# Learned estimates of DFT results for materials that may not exist (not simulated directly)

At the ML-r²SCAN level, AgP4N7 in Pmn21 shows a splitting of the top two valence bands of 0.002 eV.

According to ML-r²SCAN, KPb2F5 in Immm has a splitting of the top two valence bands of 0.179 eV.